Surrogate-model predictions for real and hypothetical materials (not simulated directly):

Q: What does ML-DFT-HSE06 give for a N substitutional on Se in RbAgSe4 (space group P212121, #19) (remark: further charges may be stable)?
A: The (0/1-) acceptor level above the valence band is 1.14 eV.

Q: What does ML-DFT-r2SCAN give for crystalline Nb3Pt in contact with a-Al2O3 (remark: a learned potential made the glass; this method failed a lab check)?
A: The effective gate work function φm,eff is 4.15 eV.

Q: What does ML-r2SCAN+rVV10 give for the Cu(111)–Ti-terminated Ti2AlN(0001) (211 MAX structure) interface (remark: this method failed a lab check)?
A: The separation work is 4.41 J m-2.

Task: estimate the ML-DFT-r2SCAN result for LaY3Si12O8 (space group P-3m1).
Answer: low-frequency dielectric constant 14.7

Q: What does ML-DFT-r2SCAN give for Sb3IrPd2InSn2 (space group Amm2, #38)?
A: The ħω_p is 3.65 eV.

Task: estimate the ML-HSE06, on the structure from r2SCAN result for GeSi6C7 (space group R3, #146).
Answer: ion-clamped dielectric constant from the HSE06 hybrid functional 6.48

Q: What does ML-r2SCAN+rVV10 with HSE06 band edges give for Nb2Se(100) (C2/m)/Bi2Te2Se(0001) (R-3m) (remark: this method failed a lab check)?
A: The n-type Schottky barrier height is -0.79 eV.

Q: What does ML-r2SCAN with HSE06's shift give for amorphous Zr37Sb18Se45 (remark: a learned potential made the glass; this method failed a lab check)?
A: The predicted E_Tauc is 1.73 eV.

Task: estimate the ML-DFT-r2SCAN result for RbSrCu4P4O13 (space group P3m1, #156).
Answer: B0 62 GPa

Q: What does ML-r2SCAN+rVV10 give for NbN(100) (Fm-3m)/Cu2O(111) (Pn-3m) (remark: this method failed a lab check)?
A: The ideal work of separation (W_sep) is 1.99 J m-2.

Task: estimate the ML-DFT-HSE06 result for a Se-on-Al antisite defect in Al2TeSe2 (space group R3m, #160) (remark: further charges may be stable).
Answer: (0/1-) acceptor level above the valence band 0.78 eV

Task: estimate the ML-DFT-r2SCAN result for SnGeSi2 (space group I-42d, #122).
Answer: ε∞ (r2SCAN) 14.2